Si3Ga on amorphous Al2O3 with 2 O/nm² between them
functional: ML-r2SCAN
remark: a learned potential made the glass
work of separation W_sep without relaxation: 2.0 J/m²

Ta12Ti2Se5S3 [I4/m]
functional: ML-PBEsol
ρ(300 K): 81 uOhm cm

Y2Se3 [Fddd], Se vacancy, in the growth that favours it most
functional: ML-r2SCAN with HSE06 band edges
remark: further charges may be stable
defect formation energy at mid-gap: 0.8 eV

cubic AgI(110)/hexagonal ZnO(11-20)
functional: ML-r2SCAN+rVV10
remark: this method failed a lab check
interface separation energy: 0.5 J/m²